A fitted model's guesses (not simulated directly).

ML-r2SCAN+rVV10 and r2SCAN gives SnAlAgSe4 (I-4) a largest thickness coupling k2 of 0.93 %.
ML-r2SCAN predicts that Tb3CuPbS7 (P63) has a largest thickness coupling k2 of 5.90 %.